P2Te (C2/m)
functional: ML-r2SCAN+rVV10
reflectance R(λ_dip): 34.7 %

monoclinic VTiY₂O₆ (P2₁/c, #14)
functional: ML-r2SCAN+U
minimum lattice thermal conductivity: 1.72 W/m-K

hexagonal Al₇₂ZrLa₂₃ (P6̄m2, #187)
functional: ML-r2SCAN
stiffness matrix element C33: 135 GPa

AgSiF6 (P-1)
functional: ML-r2SCAN shifted to the HSE06 gap
V-number: 15.1